Estimates from a network trained on simulations

[ML-r2SCAN meta-GGA] melt-quenched amorphous SiTaTiOx (Si:Ta:Ti = 72:21:7) (remark: a learned potential made the glass): form. energy = -2.94 eV/atom
[ML-r2SCAN+D3] melt-quenched amorphous Si–As–Se (5 at.% Si, 40 at.% As and 55 at.% Se) (remark: a learned potential made the glass): form. energy = -0.07 eV/atom
[ML-r2SCAN+D3] melt-quenched amorphous Ge–Si–Sb–Se (19 at.% Ge, 12 at.% Si, 25 at.% Sb and 44 at.% Se) (remark: a learned potential made the glass): form. energy = -0.13 eV/atom
[ML-r2SCAN+D3] amorphous Ge18Si22As6Se54 (remark: a learned potential made the glass): form. energy = -0.23 eV/atom
[ML-r2SCAN meta-GGA] amorphous Si95Al5 oxynitride with 30% N (remark: a learned potential made the glass): form. energy = -2.25 eV/atom
[ML-r2SCAN meta-GGA] amorphous As oxynitride with 17% N (remark: a learned potential made the glass): form. energy = -1.52 eV/atom
[ML-r2SCAN+D3] amorphous As28Se63Te9 (remark: a learned potential made the glass): form. energy = 0.01 eV/atom
[ML-r2SCAN+D3] amorphous Ge14Si8Se78 (remark: a learned potential made the glass): form. energy = -0.15 eV/atom
[ML-r2SCAN meta-GGA] amorphous La52Al27Se21 oxide (remark: a learned potential made the glass): form. energy = -3.08 eV/atom
[ML-r2SCAN+D3] amorphous Ge45S18Te37 (remark: a learned potential made the glass): form. energy = -0.03 eV/atom
[ML-r2SCAN+D3] melt-quenched amorphous Si–Sb–S (5 at.% Si, 4 at.% Sb and 91 at.% S) (remark: a learned potential made the glass): form. energy = -0.06 eV/atom
[ML-r2SCAN meta-GGA] amorphous Y60Si25Al10Ta5 oxynitride with 31% N (remark: a learned potential made the glass): form. energy = -2.83 eV/atom
[ML-r2SCAN meta-GGA] melt-quenched amorphous SiAlTiOx (Si:Al:Ti = 52:41:7) (remark: a learned potential made the glass): form. energy = -2.99 eV/atom
[ML-r2SCAN meta-GGA] amorphous Si96Sr4 oxide (remark: a learned potential made the glass): form. energy = -2.94 eV/atom
[ML-r2SCAN+D3] melt-quenched amorphous Ga–As–Sb–S (10 at.% Ga, 31 at.% As, 15 at.% Sb and 44 at.% S) (remark: a learned potential made the glass): form. energy = -0.19 eV/atom
[ML-r2SCAN meta-GGA] melt-quenched amorphous Si-La-Al-O-N (cation ratio Si:La:Al = 84:13:3, N/(N+O) = 0.31) (remark: a learned potential made the glass): form. energy = -2.37 eV/atom
[ML-r2SCAN+D3] amorphous Sb21S55Se24 (remark: a learned potential made the glass): form. energy = -0.02 eV/atom
[ML-r2SCAN+D3] melt-quenched amorphous Ga–As–Te–S (29 at.% Ga, 10 at.% As, 47 at.% Te and 14 at.% S) (remark: a learned potential made the glass): form. energy = -0.24 eV/atom
[ML-r2SCAN+D3] melt-quenched amorphous Ga–Ge–Si–Te (9 at.% Ga, 9 at.% Ge, 7 at.% Si and 75 at.% Te) (remark: a learned potential made the glass): form. energy = -0.01 eV/atom
[ML-r2SCAN+D3] melt-quenched amorphous Ga–Ge–Si–Se (35 at.% Ga, 12 at.% Ge, 13 at.% Si and 40 at.% Se) (remark: a learned potential made the glass): form. energy = -0.36 eV/atom
[ML-r2SCAN+D3] melt-quenched amorphous Ge–Si–As–S (6 at.% Ge, 5 at.% Si, 44 at.% As and 45 at.% S) (remark: a learned potential made the glass): form. energy = -0.13 eV/atom
[ML-r2SCAN+D3] amorphous Ge15Si16Se69 (remark: a learned potential made the glass): form. energy = -0.27 eV/atom
[ML-r2SCAN+D3] melt-quenched amorphous Ge–Te–Se–S (32 at.% Ge, 13 at.% Te, 16 at.% Se and 39 at.% S) (remark: a learned potential made the glass): form. energy = -0.18 eV/atom
[ML-r2SCAN meta-GGA] amorphous Al54Si46 oxynitride with 29% N (remark: a learned potential made the glass): form. energy = -2.41 eV/atom